Sr3Y2O5F2 (Cc) by ML-HSE06 → reflectance below the gap 0.076
CuPSe3F6 (R3c, no. 161) by ML-r2SCAN and r2SCAN+rVV10 → reflectance below the gap 0.092
TaBiO4 (C2/m, no. 12) by ML-r2SCAN+U and HSE06 → reflectance below the gap 0.134
FeCs3I5 (P4/n, no. 85) by ML-r2SCAN+U+rVV10 and HSE06 → reflectance below the gap 0.083